Estimated by a model fitted to DFT

{"compound": "wurtzite GaN", "system": "interstitial Mn in the first coordination shell of a vacancy left by a missing N atom", "method": "ML-HSE06", "remark": "shallow levels aren't counted", "transition level above valence band (+2/+1) [eV]": 1.76}
{"compound": "polar orthorhombic HfO2", "system": "nearest-neighbour pair of one Si atom in place of a host Hf atom and As substituting for O", "method": "ML-estimated HSE06", "remark": "shallow levels aren't counted", "ε(-1/-3) referenced to the valence band edge [eV]": 5.48}
{"compound": "c-Si", "system": "vanadium at an interstitial site neighboring a Si self-interstitial", "method": "surrogate HSE06", "remark": "shallow levels aren't counted", "donor level (+/0) above E_v [eV]": 0.78}
{"compound": "4H-SiC", "system": "P-on-C substitution immediately neighbouring a vacant Si site", "method": "estimated HSE06", "remark": "shallow levels aren't counted", "transition level above valence band (0/-1) [eV]": 1.74}